{"compound": "In2TeO6", "space_group": "P42/mnm", "system": "(211) surface", "method": "ML-DFT-r2SCAN", "mean in-plane tensile surface stress [N/m]": 0.83}
{"compound": "MgCdSe2", "space_group": "Pmc2_1, #26", "system": "(011) slab", "method": "ML-r2SCAN+rVV10", "mean in-plane tensile surface stress [N/m]": 0.16}
{"compound": "niobium dioxide", "space_group": "I4/mmm, #139", "system": "(101) slab", "method": "ML-DFT-r2SCAN", "mean in-plane tensile surface stress [N/m]": 0.47}
{"compound": "SnMgNd", "space_group": "I4/mmm, #139", "system": "(110) slab", "method": "ML-DFT-r2SCAN", "mean in-plane tensile surface stress [N/m]": 0.58}
{"compound": "CuZn4Al", "space_group": "Fmmm", "system": "(001) surface", "method": "ML-DFT-r2SCAN", "mean in-plane tensile surface stress [N/m]": 1.60}
{"compound": "Cu3Mg3B4O12", "space_group": "P4_32_12, #96", "system": "(100) slab", "method": "ML-r2SCAN+U", "mean in-plane tensile surface stress [N/m]": 0.42}
{"compound": "GeMo6Se8", "space_group": "R-3, #148", "system": "(11-20) slab", "method": "ML-DFT-r2SCAN", "mean in-plane tensile surface stress [N/m]": 0.29}
{"compound": "rubidium hydroxide", "space_group": "P2_1/c, #14", "system": "(010) slab", "method": "ML-DFT-r2SCAN", "mean in-plane tensile surface stress [N/m]": 0.23}
{"compound": "AgCu", "space_group": "P4/nmm, #129", "system": "(001) slab", "method": "ML-DFT-r2SCAN", "mean in-plane tensile surface stress [N/m]": 1.16}
{"compound": "Mn6S5", "space_group": "C2/m, #12", "system": "(110) slab", "method": "ML-r2SCAN+rVV10", "mean in-plane tensile surface stress [N/m]": 0.37}
{"compound": "Mn2SeS", "space_group": "P2_1/m, #11", "system": "(10-1) slab", "method": "ML-r2SCAN+rVV10", "mean in-plane tensile surface stress [N/m]": 0.84}
{"compound": "TaRhGe", "space_group": "Pnma", "system": "(210) surface", "method": "ML-DFT-r2SCAN", "mean in-plane tensile surface stress [N/m]": 3.08}
{"compound": "ZnBeTeSe", "space_group": "Cc, #9", "system": "(010) slab", "method": "ML-r2SCAN+rVV10", "mean in-plane tensile surface stress [N/m]": 0.32}
{"compound": "Sr4InCN5", "space_group": "P2_1/c, #14", "system": "(100) slab", "method": "ML-DFT-r2SCAN", "mean in-plane tensile surface stress [N/m]": 0.00}
{"compound": "In3Ni12V", "space_group": "P4/mmm, #123", "system": "(102) slab", "method": "ML-DFT-r2SCAN", "mean in-plane tensile surface stress [N/m]": 2.22}
{"compound": "Fe5O2", "space_group": "C2/c, #15", "system": "(001) slab", "method": "ML-DFT-r2SCAN", "mean in-plane tensile surface stress [N/m]": 0.61}
{"compound": "La3SrSe4", "space_group": "Cmmm, #65", "system": "(100) slab", "method": "ML-r2SCAN+rVV10", "mean in-plane tensile surface stress [N/m]": 1.09}
{"compound": "AuTe2S", "space_group": "P2_1/m, #11", "system": "(10-3) slab", "method": "ML-r2SCAN+rVV10", "mean in-plane tensile surface stress [N/m]": 0.23}
{"compound": "ZnSbO2", "space_group": "P6_3/mmc, #194", "system": "(10-10) slab", "method": "ML-DFT-r2SCAN", "mean in-plane tensile surface stress [N/m]": 0.70}
{"compound": "PdInAlHo", "space_group": "P2, #3", "system": "(10-1) slab", "method": "ML-DFT-r2SCAN", "mean in-plane tensile surface stress [N/m]": 1.25}
{"compound": "PbBeGeO4", "space_group": "Cm", "system": "(40-1) surface", "method": "ML-DFT-r2SCAN", "mean in-plane tensile surface stress [N/m]": -0.09}
{"compound": "CeTl2F6", "space_group": "P-3m1, #164", "system": "(0001) slab", "method": "ML-DFT-r2SCAN", "mean in-plane tensile surface stress [N/m]": 0.22}
{"compound": "Ca3As", "space_group": "I-4, #82", "system": "(110) slab", "method": "ML-DFT-r2SCAN", "mean in-plane tensile surface stress [N/m]": 0.26}
{"compound": "BaKO4", "space_group": "C2/m, #12", "system": "(100) slab", "method": "ML-DFT-r2SCAN", "mean in-plane tensile surface stress [N/m]": 0.28}
{"compound": "Cu3Ag3Sn4", "space_group": "P2/m", "system": "(100) surface", "method": "ML-DFT-r2SCAN", "mean in-plane tensile surface stress [N/m]": 0.82}
{"compound": "Al4Ga8Ge15Pt3", "space_group": "R-3m, #166", "system": "(01-12) slab", "method": "ML-DFT-r2SCAN", "mean in-plane tensile surface stress [N/m]": 0.76}
{"compound": "AuZn", "space_group": "P4/mmm, #123", "system": "(101) slab", "method": "ML-DFT-r2SCAN", "mean in-plane tensile surface stress [N/m]": 2.20}
{"compound": "copper niobate", "space_group": "P4_2/mnm, #136", "system": "(001) slab", "method": "ML-r2SCAN+U", "mean in-plane tensile surface stress [N/m]": -0.78}
{"compound": "Al4SiC2", "space_group": "Cmcm, #63", "system": "(130) slab", "method": "ML-DFT-r2SCAN", "mean in-plane tensile surface stress [N/m]": 2.30}
{"compound": "Zn2Pd5La", "space_group": "I4/mmm, #139", "system": "(101) slab", "method": "ML-DFT-r2SCAN", "mean in-plane tensile surface stress [N/m]": 1.46}
{"compound": "SnScSi", "space_group": "Cmcm, #63", "system": "(001) slab", "method": "ML-DFT-r2SCAN", "mean in-plane tensile surface stress [N/m]": 1.27}
{"compound": "ZrY2MgO6", "space_group": "R-3, #148", "system": "(10-14) slab", "method": "ML-DFT-r2SCAN", "mean in-plane tensile surface stress [N/m]": 1.56}